# Approximate values from a learned model (not simulated directly)

formula & space group & functional & R at λ = 650 nm [%] \\
\hline
Y$_{9}$In$_{2}$Fe$_{3}$Te$_{10}$As$_{10}$ & I$\bar{4}$m2 & ML-r²SCAN & 41 \\
Zr$_{12}$ZnCu$_{2}$Sn$_{3}$ & Cmmm & ML-r²SCAN & 55 \\
Tm$_{2}$In & P6$_{3}$/mmc & ML-r²SCAN & 55 \\
YMnGa$_{4}$ & Pmmm & ML-r²SCAN & 57 \\
La2Y4Si12Ir3Pd9 & I4/m & ML-r²SCAN & 47 \\
Hf$_{3}$Zn$_{4}$Ga$_{4}$ & Immm & ML-r²SCAN & 52 \\
Ca$_{3}$Sr$_{2}$Cu$_{4}$ & C2/m & ML-r²SCAN & 70 \\
Ag2MgNi4Sn3 & P-4m2 & ML-r²SCAN & 51 \\
SrRuIn$_{3}$ & Cmmm & ML-r²SCAN & 47 \\
La$_{8}$Ge$_{5}$P & I$\bar{4}$ & ML-r²SCAN & 44 \\
Ti$_{3}$AuC$_{2}$ & P6$_{3}$/mmc & ML-r²SCAN & 52 \\
ordered Sr$_{0.5}$Ca$_{0.5}$MgSi & P$\bar{3}$m1 & ML-r²SCAN & 50 \\
DyInTe$_{2}$ & R$\bar{3}$m & ML-r2SCAN+rVV10 & 38 \\
CoPd2Zn & P4/mmm & ML-r²SCAN & 62 \\
Nb$_{4}$Cu$_{4}$Ge$_{5}$ & P31m & ML-r²SCAN & 52 \\
Sr$_{2}$FeCo$_{3}$Si$_{4}$ & Cm & ML-r²SCAN & 46 \\